Surrogate-model predictions

{"compound": "ordered Hf0.5Zr0.5O2", "space_group": "#7", "system": "Li–Sr defect pair (Li_Zr–Sr_Zr), alloy with ordered site occupancy", "method": "ML-hybrid DFT (HSE06)", "remark": "shallow levels aren't counted", "ε(-3/-5) − Ev [eV]": 2.29}
{"compound": "zinc-blende ZnS", "space_group": "F-43m", "system": "Nb on Zn's site next to a vacancy of Zn", "method": "estimated hybrid DFT (HSE06)", "remark": "shallow levels aren't counted", "ε(-1/-2) − Ev [eV]": 3.28}
{"compound": "low quartz (O2Si)", "system": "vacancy–Cu defect pair (V_Si–Cu_i)", "method": "ML-hybrid DFT (HSE06)", "remark": "shallow levels aren't counted", "ε(+1/0) − Ev [eV]": 2.57}
{"compound": "4H-SiC", "space_group": "P63mc", "system": "Ti on Si's site next to interstitial Cr", "method": "ML-hybrid DFT (HSE06)", "remark": "shallow levels aren't counted", "ε(+1/0) − Ev [eV]": 2.04}